Values estimated by a neural network for possibly hypothetical materials (not first-principles results).

In0.1875Al0.0625Ga0.75As/Zn0.3125Cd0.1875Mg0.5Se0.75Te0.25 on Zn0.25Cd0.75Se(001) was studied in ML-HSE06+SOC (remark: this method failed a lab check), where its conduction band lineup (Zn₀.₃₁₂₅Cd₀.₁₈₇₅Mg₀.₅Se₀.₇₅Te₀.₂₅ measured from In₀.₁₈₇₅Al₀.₀₆₂₅Ga₀.₇₅As) equals 0.64 eV.